- Nb6RhSi (Pm-3, no. 200): ML-r²SCAN ΔHf -0.35 eV per atom
- Mg7Mn10O32Rh7V8 (P-1, no. 2), V and Mg on each other's sites, charge: 0: ML-r²SCAN close anti-site pair energy 0.50 eV
- film of ZrSi2(010) on MgBe2N2(0001): ML-r2SCAN+rVV10 with HSE06 band edges (remark: this method failed a lab check) Schottky barrier to the conduction band 2.89 eV
- C6H9NO3 (Pca21, no. 29): ML-r2SCAN+rVV10 modulus of rigidity (G) 6.2 GPa